Machine-learned estimates follow: all values approximate what the named method would give, and none is a calculation or measurement. Some random noise has been added.

For the Scᵢ–Be_C center in diamond (C), the E_bind (neutral pair from neutral constituents, energy released on pairing) expected from ML-estimated HSE06 hybrid DFT is 9.3 eV.
With ML-estimated HSE06 hybrid DFT, the total binding energy (energy released on assembling the neutral cluster from isolated neutral defects) for a complex of one vacancy and two S and one P on adjoining lattice sites in diamond cubic Si (Fd-3m) is 7.3 eV.
In ML-estimated r2SCAN meta-GGA, the work of separation (relaxed, with the impurity staying on whichever surface gives the lower energy) associated with an overlayer of Zn(0001) on HfSi(111) (FeB type) with 6.2 atoms of Cl per square nanometre at the buried interface (remark: not checked against measurements) is 0.00 J m-2.
Method: ML-estimated r2SCAN meta-GGA; property: relaxed separation work; structure: Be(0001) on Ti-terminated TiB2(0001) (aluminium diboride type) with 4.7e14 atoms/cm² of B where the two meet (remark: not checked against measurements); value: 4.1 J m-2.
The ML-estimated r2SCAN+rVV10 value of the film-substrate work of separation (including relaxation, with the impurity remaining on the surface where it is more stable) for the Rh(001)-on-Ga2O3(100) (β-gallia structure) interface carrying F at an areal density of 7.1 nm^-2 (remark: this method failed a lab check: a work of adhesion's change between two substrates) is 0.50 J m-2.
The ML-estimated HSE06 hybrid DFT prediction for the binding energy of the complex (neutral defects, > 0 is attractive) of a defect pair of Fe at an interstitial site and Nb at an interstitial site in rutile germanium(IV) oxide (#136) is 0.0 eV.
Here the binding energy Eb (neutral defects, > 0 is attractive) for Ba on Ge's site next to Be on Ge's site in zinc-blende SiGe (F-43m, an ordered alloy) is given by ML-estimated HSE06 hybrid DFT as 1.54 eV.
The segregation energy (dopant energy at the best interface site minus that inside the semiconductor) obtained with ML-estimated r2SCAN meta-GGA for Ga substituting for Ge at the interface between Be and Ge(110) (remark: an idealized interface) is -0.7 eV.
Property: segregation energy (dopant energy at the best interface site minus that inside the semiconductor); system: Al at a site normally held by Ge at the plane of contact between LaSi (FeB type) and Ge(001) (remark: an idealized interface); ML-estimated r2SCAN meta-GGA value: -0.7 eV.
Here the segregation energy per dopant atom for the GdSi2 (ThSi2 type)/Si(110) heterointerface hosting an extra Zr atom between lattice sites (remark: an idealized interface) is given by ML-estimated r2SCAN meta-GGA as -3.0 eV.
